Surrogate-model predictions

ML-predicted HSE06 gives the Nb_In substitutional defect next to the Zn_In substitutional defect in zinc-blende InP (F-43m) a fixed-charge binding energy (q = +1) of 0.59 eV.
ML-HSE06 gives a nearest-neighbor pair of Si replacing a Sn atom and Mg replacing a Sn atom in rutile SnO2 a binding energy (positive if they attract) (Mg_Sn(-2) + Si_Sn(0) → Mg_Sn–Si_Sn(-2)) of 0.27 eV.
ML-HSE06 gives the 1NN complex of Hf substituting for In with Nb on the Zn sublattice in InGaZnO4 (P2/m) (an ordered alloy) a stabilization energy of the pair in Hf_In(+1) + Nb_Zn(+3) → Hf_In–Nb_Zn(+4) of -0.57 eV.
surrogate HSE06 predicts that a complex of an extra Cl atom between lattice sites and substitutional F on the Ge site at nearest-neighbour separation in α-Ge has a charge-neutral pair binding energy of 2.41 eV.
ML-HSE06 predicts that an extra, interstitial Ni atom beside Ti in place of one Si atom in Si2N2O (Cmc21) has a binding energy (positive if they attract) (Ti_Si(-1) + Ni_i(0) → Ti_Si–Ni_i(-1)) of 0.61 eV.
surrogate HSE06 gives the Mg_W-C_i pair in bulk 2H-WSe2 a binding energy (positive if they attract) (Mg_W(-2) + C_i(+2) → Mg_W–C_i(0)) of 2.57 eV.
surrogate HSE06 predicts that the Sc_Si substitutional defect in the first coordination shell of As substituting for N in β-Si3N4 has a binding energy of the complex formed via As_N(+1) + Sc_Si(0) → As_N–Sc_Si(+1) of 1.99 eV.
ML-estimated HSE06 gives P on Hf's site next to interstitial F in monoclinic HfO2 (P21/c) a binding energy for P_Hf(+1) + F_i(0) → P_Hf–F_i(+1) of 0.58 eV.
ML-estimated HSE06 predicts that a Li_i interstitial beside Si at a Ga site in zinc-blende GaAs has a pair binding energy for a Fermi level at the conduction band's bottom of -0.13 eV.
ML-predicted HSE06 predicts that the N_O-Cu_i pair in α-quartz SiO2 (P3221) has a binding energy when E_F lies at the valence band's top of -0.63 eV.
ML-estimated HSE06 gives a complex of substitutional Y on the C site and Cd substituting for C at nearest-neighbour separation in C (Fd-3m) a fixed-charge binding energy (q = 0) of 6.27 eV.
ML-estimated HSE06 gives the Ba-on-Al substitution and the Na_Al substitutional defect on neighbouring sites in zinc-blende AlAs a binding energy (positive if they attract) (Ba_Al(+1) + Na_Al(0) → Ba_Al–Na_Al(+1)) of 0.72 eV.